These calculated values have been blurred a little, so none is exact.

The partition energy ΔE_part (Si0.75Ge0.25 − Si) for a substitutional C impurity (Ge or Si site) at the Si0.75Ge0.25-on-Si(110) interface (impurity sheet density 1.19×10¹⁴ cm⁻²) (remark: the alloy is an ordered stand-in), according to approximate r2SCAN meta-GGA, is about 0.0 eV.
Approximate HSE06 hybrid DFT | H as an interstitial at the interface of GaP on Si(001) (1.69×10¹⁴ per cm²) | partition energy ΔE_part (GaP − Si) | 0.43 eV
Here the impurity transfer energy from bulk GaAs to bulk In0.25Ga0.75As for an interstitial hydrogen atom at the interface of In0.25Ga0.75As grown on (001)-oriented GaAs (impurity sheet density 1.56×10¹⁴ cm⁻²) is given by approximate r2SCAN meta-GGA as about -0.2 eV.
The partition energy ΔE_part (Si0.5Ge0.5 − Ge) for the Si0.5Ge0.5/Ge(001) heterojunction with an interfacial Ge or Si atom replaced by B (impurity sheet density 1.55×10¹⁴ cm⁻²) (remark: the alloy is an ordered stand-in), according to approximate HSE06 hybrid DFT, is about 0.21 eV.
At the approximate r2SCAN meta-GGA level, the impurity transfer energy from bulk GaAs to bulk Al0.25Ga0.75As for O incorporated on the As sublattice at the Al0.25Ga0.75As-on-GaAs(001) interface (impurity sheet density 1.56×10¹⁴ cm⁻²) is about -0.45 eV.
Checked the approximate HSE06 hybrid DFT impurity transfer energy from bulk GaAs to bulk Al0.5Ga0.5As for Sb incorporated on the As sublattice at the Al0.5Ga0.5As-on-GaAs(001) interface (impurity sheet density 1.56×10¹⁴ cm⁻²) and got 0.1 eV.
Approximate r2SCAN meta-GGA puts the impurity transfer energy from bulk GaN to bulk AlN for Fe substituting for Al or Ga at the AlN/GaN(0001) interface (impurity sheet density 2.85×10¹⁴ cm⁻²) at about -0.05 eV.
In this work, the partition energy ΔE_part (Si0.5Ge0.5 − Ge) for the Si0.5Ge0.5/Ge(001) heterojunction with an interfacial Ge or Si atom replaced by C (impurity sheet density 1.55×10¹⁴ cm⁻²) (remark: the alloy is an ordered stand-in) at the approximate r2SCAN meta-GGA level is -0.2 eV.
Next is Ga in place of Ge or Si at the interface of Si0.75Ge0.25 on Si(001) (1.69×10¹⁴ per cm²) (remark: the alloy is an ordered stand-in), where approximate HSE06 hybrid DFT puts the partition energy ΔE_part (Si0.75Ge0.25 − Si) at -0.2 eV.
What does approximate r2SCAN meta-GGA give for the partition energy ΔE_part (Si0.75Ge0.25 − Si) of the Si0.75Ge0.25/Si(110) heterojunction with Na incorporated interstitially at the interface (impurity sheet density 1.19×10¹⁴ cm⁻²) (remark: the alloy is an ordered stand-in)? about -0.11 eV.
Approximate HSE06 hybrid DFT partition energy ΔE_part (Si0.75Ge0.25 − Si) for a substitutional Mg impurity (Ge or Si site) at the Si0.75Ge0.25-on-Si(110) interface (impurity sheet density 1.19×10¹⁴ cm⁻²) (remark: another sort of site lies lower; the alloy is an ordered stand-in): about -0.29 eV.
For the Si0.5Ge0.5/Ge(001) heterojunction with an interfacial Ge or Si atom replaced by S (impurity sheet density 1.55×10¹⁴ cm⁻²) (remark: the alloy is an ordered stand-in), we find the approximate r2SCAN meta-GGA partition energy ΔE_part (Si0.5Ge0.5 − Ge) to be about -0.19 eV.
Within the approximate r2SCAN meta-GGA approximation, the impurity transfer energy from bulk In0.5Ga0.5As to bulk In0.5Al0.5As for O incorporated on the As sublattice at the In0.5Al0.5As-on-In0.5Ga0.5As(001) interface (impurity sheet density 1.44×10¹⁴ cm⁻²) takes the value -0.9 eV.
Based on approximate r2SCAN meta-GGA, the impurity transfer energy from bulk GaAs to bulk Al0.5Ga0.5As for Fe substituting for Al or Ga at the Al0.5Ga0.5As/GaAs(001) interface (impurity sheet density 1.56×10¹⁴ cm⁻²) is estimated at 0.00 eV.
